{"formula": "CuMgSe4O10 (30-1) surface", "sg": "P-1, triclinic", "xc": "ML-r2SCAN+U", "ionization potential (IP) [eV]": 6.72}
{"formula": "Sr-Ni-Au compound SrNi2Au2", "sg": "Cmcm, orthorhombic", "case": "nickel–gold anti-site defect pair, charge: 0", "xc": "ML-DFT (r2SCAN)", "close anti-site pair energy [eV]": 0.47}
{"formula": "lead selenide", "sg": "Fm-3m, cubic", "case": "As dopant on a Se site (As_Se)", "xc": "ML-r2SCAN+rVV10 with HSE06 band edges", "remark": "further charges may be stable", "charge-state transition level (0/−) referenced to the VBM [eV]": 0.00}
{"formula": "HfMo2(111) grown on SrZnO2(100)", "xc": "ML-r2SCAN+rVV10", "remark": "this method failed a lab check", "interface separation energy [J m⁻²]": 2.91}
{"formula": "amorphous SiO2/HfO2 with a mixed-oxide dipole layer (75% Al, 25% Cs)", "xc": "ML-DFT (r2SCAN)", "remark": "a learned potential made the glass; this method failed a lab check; the HfO2 is largely crystalline", "threshold voltage shift ΔVth [V]": -0.529}
{"formula": "Tb-Fe-Li compound Tb3FeLi7", "sg": "Cmcm, orthorhombic", "xc": "ML-DFT (r2SCAN)", "compression modulus [GPa]": 24.9}
{"formula": "calcium palladium silicide Ca2Pd2Si", "sg": "C2/c, monoclinic", "case": "(31-1) surface plane", "xc": "ML-r2SCAN+rVV10", "specific surface energy [J m⁻²]": 1.11}
{"formula": "Sr2Ge(001) grown on BaSnF6(10-10)", "xc": "ML-r2SCAN+rVV10", "remark": "this method failed a lab check", "interface separation energy [J m⁻²]": 1.90}
{"formula": "amorphous SiO2/HfO2 with a mixed-oxide dipole layer (75% In, 25% Tb)", "xc": "ML-DFT (r2SCAN)", "remark": "a learned potential made the glass; this method failed a lab check; the HfO2 is largely crystalline", "threshold voltage shift ΔVth [V]": -0.207}
{"formula": "Ba3Te2O9", "sg": "P63/mmc, hexagonal", "case": "N dopant on a Te site (N_Te)", "xc": "ML-r2SCAN with HSE06 band edges", "remark": "further charges may be stable", "charge-state transition level (0/−) referenced to the VBM [eV]": 2.01}
{"formula": "LiCa2Be2AlN4", "sg": "P21/m", "case": "(12-1) surface", "xc": "ML-DFT (r2SCAN)", "ionization potential (IP) [eV]": 3.45}
{"formula": "Ba3Ta2Bi5AsO14", "sg": "Cc, monoclinic", "xc": "ML-r2SCAN+rVV10", "rigidity modulus [GPa]": 39.1}
{"formula": "cobalt protactinium tin oxide CoPa2SnO8", "sg": "Cmmm, orthorhombic", "case": "T/K = 300", "xc": "ML-r2SCAN+U", "κ_lat without phonon-isotope scattering [W m-1 K-1]": 6.2}
{"formula": "SiGe (28.125% Ge)–InAlP (6.25% In) heterointerface on a (001) GaAs substrate", "xc": "ML-HSE06 + spin-orbit coupling", "remark": "this method failed a lab check", "valence band lineup (first layer measured from the second layer) [eV]": 0.91}
{"formula": "SrTiO3(100)/TiCoSb(100) junction, lattice match 2", "xc": "ML-r2SCAN+rVV10 with HSE06 band edges", "valence band lineup (film measured from the substrate) [eV]": -2.25}
{"formula": "β-Al0.25In0.5Ga1.25O3–β-(Al0.125Ga0.875)2O3 heterointerface on a (−201) β-Al0.5Ga1.5O3 substrate", "xc": "an ML model of a dielectric-dependent hybrid + spin-orbit coupling", "remark": "this method failed a lab check", "conduction band lineup (second layer measured from the first layer) [eV]": 0.29}
{"formula": "BaSbScS4 (100) surface", "sg": "P21, monoclinic", "case": "from the bulk band edges", "xc": "ML-r2SCAN+rVV10", "ionization potential (IP) [eV]": 5.27}
{"formula": "barium strontium cobalt oxide BaSrCo2O3", "sg": "Imm2, orthorhombic", "xc": "ML-DFT (r2SCAN)", "compression modulus [GPa]": 88}
{"formula": "fcc rhodium", "case": "dilute-limit Ta incorporation", "xc": "ML-DFT (r2SCAN)", "dissolution energy from the elemental solute [eV]": -2.29}
{"formula": "MgWO4(010) with a NiAl(110) overlayer", "xc": "ML-r2SCAN+rVV10 with HSE06 band edges", "Schottky barrier height for electrons [eV]": 0.63}
{"formula": "two-layer FeGeTe3", "xc": "ML-r2SCAN+rVV10", "remark": "this method failed a lab check", "separation work [J m⁻²]": 0.306}
{"formula": "TaCu3Ag15Pt", "sg": "R-3", "case": "(0001) surface", "xc": "ML-DFT (r2SCAN)", "specific surface energy [J m⁻²]": 0.98}
{"formula": "Li-Ni-Zn compound LiNi4Zn3", "sg": "Pmmm, orthorhombic", "xc": "ML-DFT (r2SCAN)", "ħω_p [eV]": 5.16}
{"formula": "SnBi2Se4", "sg": "R-3m", "xc": "ML-GW (G₀W₀@r2SCAN)", "predicted band gap [eV]": 0.69}
{"formula": "Mo-In compound MoIn", "sg": "P4/nmm, tetragonal", "case": "(100) surface plane", "xc": "ML-DFT (r2SCAN)", "specific surface energy [J m⁻²]": 1.43}
{"formula": "CuAl(11-2) grown on Rh(111)", "xc": "ML-r2SCAN+rVV10", "remark": "this method failed a lab check", "interface separation energy [J m⁻²]": 4.37}
{"formula": "BaLi2HgI4Br", "sg": "Cmmm, orthorhombic", "xc": "ML-r2SCAN+rVV10", "average electron effective mass [m_0]": 0.69}
{"formula": "Pd3Se4", "sg": "R-3m", "case": "(10-11) surface", "xc": "ML-DFT (r2SCAN)", "*NH3 adsorption energy ΔE from r2SCAN [eV]": -0.74}
{"formula": "scandium tin bismuth sulfide Sc4SnBiS2", "sg": "P1, triclinic", "xc": "ML-r2SCAN+rVV10", "rigidity modulus [GPa]": 44.3}
{"formula": "MgB2SnP4", "sg": "I-4, tetragonal", "case": "temperature: 300", "xc": "ML-DFT (r2SCAN)", "direction-averaged phonon thermal conductivity of the isotopically pure crystal at 300 K from the Boltzmann transport equation with r2SCAN [W m-1 K-1]": 28.9}
{"formula": "Y2Cu6Ni2SnRh9", "sg": "I-4m2", "xc": "ML-DFT (r2SCAN)", "predicted band gap [eV]": 0.00}
{"formula": "YMgB4Pd4", "sg": "P-4m2", "case": "(112) surface", "xc": "ML-RPBE", "RPBE adsorption energy of N [eV]": -1.01}